Lu2Si2O7 (010)/Ca4As2O (103) by ML-r²SCAN+rVV10 (remark: this method failed a lab check) => work of separation per unit area 1.8 J/m²